Rough figures, taken from calculations and perturbed at random.

In the case of Cu at the Ga position next to Se at the As position in GaAs, the acceptor ionization energy (-/0) from approximate DFT (r2SCAN) is about 0.5 eV.
As for Co migration by the vacancy mechanism in Cu (Fm-3m, fcc, on Cu's site, paired with a vacancy of Cu), the solute-vacancy binding energy (positive = attractive) with approximate DFT (r2SCAN) comes out at -0.05 eV.
For the migration barrier in all three dimensions of migration of the W interstitial in Y₃Al₅O₁₂ (Ia3̄d, garnet, q=+2, unpaired electrons: 2), approximate DFT (r2SCAN) yields about 0.8 eV.
As for Al_Si at the a-Mo₀.₃₃Si₀.₆₇/Si contact (plane 4, site 1, 4 Si neighbours, sample 1), the n-SBH change with approximate HSE06+SOC comes out at 0.7 eV.
The value we adopt for the approximate PBE0 metastable acceptor ionization energy (-/0) of C at the O position in monoclinic ZrO₂ (P2₁/c) is about 3.56 eV.
At the approximate DFT (r2SCAN) level, the pair binding energy ((Ca_Zr–N_O)⁰ formed from Ca_Zr²⁻ + N_O²⁺, positive = bound) for Ca at the Zr position next to N at the O position in monoclinic ZrO₂ (P2₁/c) (remark: the host may rearrange around Ca_Zr–N_O(0)) is 1.2 eV.
Approximate hybrid DFT (HSE06) puts the E(solute at interface) − E(solute in bulk Al₀.₂₅Ga₀.₇₅N) for the Al₀.₂₅Ga₀.₇₅N/GaN(0001) heterojunction with an interfacial C_N defect (2.85×10¹⁴ cm⁻²) at -0.3 eV.
This section concerns Hf at the Si position next to an O vacancy in α-quartz SiO₂ (P3₂21), whose pair binding energy (Fermi energy at mid-gap, positive = bound) in approximate hybrid DFT (HSE06) is -0.4 eV.
With the approximate hybrid DFT (HSE06) functional, the highest TS energy among impurity hops for Sc migration by the vacancy mechanism in Ga2O3 (C2/m, β-phase, on Ga's site, paired with a vacancy of Ga, charge -3) (remark: r2SCAN's barrier changed by -0.47 eV from the smaller supercell to the larger, so it may not be converged in the cell's size) works out to about 2.07 eV.
Using approximate hybrid DFT (HSE06), we find that the (3-/-) thermodynamic transition level below the conduction band edge for C at the O position next to N at the O position in low quartz (SiO₂) (remark: C_O–N_O(-1) has rearranged away from the named sites; C_O–N_O(-1) may not be converged; C_O–N_O(-3) may not be converged) is about 1.5 eV.
